Crystal & Symmetry & Method & Maximum Drude plasma frequency [eV] \\
\hline
CrLa3Rb3S8 & R-3m & ML-r²SCAN+rVV10 & 1.0 \\
InPd2Sr6 & Immm & ML-DFT-r2SCAN & 2.1 \\
Ga3BeHf2 & Cm & ML-DFT-r2SCAN & 4.7 \\
Pt4Zn3 & P6/mmm & ML-DFT-r2SCAN & 6.4 \\
RuMoVNb & P4mm & ML-DFT-r2SCAN & 4.4 \\
MoPt6Ti & P4/mmm & ML-DFT-r2SCAN & 3.6 \\
Pd5SF5 & C2/m & ML-DFT-r2SCAN & 2.7 \\
InZnHf2Sr4 & Cmmm & ML-DFT-r2SCAN & 2.8 \\
Pt5Hf & C2/m & ML-DFT-r2SCAN & 4.7 \\
SnAl5Sr3Ba2 & P-6m2 & ML-DFT-r2SCAN & 2.3 \\
Ir2OsMo2 & Pnnm & ML-DFT-r2SCAN & 6.2 \\
CuGe4Te5 & P4222 & ML-r²SCAN+rVV10 & 3.0 \\